These calculated values have been blurred a little, so none is exact

| compound | space group | case | method | remark | pair binding energy for Cl_C⁺³ + v_Si⁻¹ ⇌ (Cl_C-v_Si)⁺² (isolated defects minus complex) [eV] |
|---|---|---|---|---|---|
| 4H-SiC | P63mc | Cl on C's site next to a vacancy of Si | approximate HSE | v_Si can rearrange into a lower defect | 4.67 |